Estimates for ideal, clean interfaces

At the ML-estimated r²SCAN+rVV10 level, P212121 ZnO2H2(101) on Fm-3m YN(100) shows an ideal work of separation of 0.87 J/m2. According to ML-estimated r²SCAN+rVV10, the cubic RuAl(110)/tetragonal CuAu(110) interface has an ideal work of separation of 3.43 J/m2. At the ML-estimated r²SCAN+rVV10 level, the cubic ScAl₃(100)/tetragonal Ba₂ZnN₂(001) interface (remark: this method failed a lab check: work of separation) shows an ideal work of separation of 1.97 J/m2. At the ML-estimated r²SCAN+rVV10 level, the cubic V₃Ge(100)/orthorhombic PdSi(101) interface shows an ideal work of separation of 3.44 J/m2. According to ML-estimated r²SCAN+rVV10, the rhombohedral Bi₄Se₃(0001)/cubic AlP(111)A interface (remark: this method failed a lab check: work of separation) has an ideal work of separation of 1.21 J/m2. According to ML-estimated r²SCAN+rVV10, the face-centered cubic Ni(111)/ε-GaSe(0001) interface (remark: this method failed a lab check: work of separation) has an ideal work of separation of 0.93 J/m2. At the ML-estimated r²SCAN+rVV10 level, the hexagonal Sc₅Si₃(0001)/tetragonal TaAs(103) interface shows an ideal work of separation of 2.28 J/m2. According to ML-estimated r²SCAN+rVV10, Pm-3m YAg(110) on Fddd Sc2S3(001) (remark: this method failed a lab check: work of separation) has an ideal work of separation of 1.89 J/m2.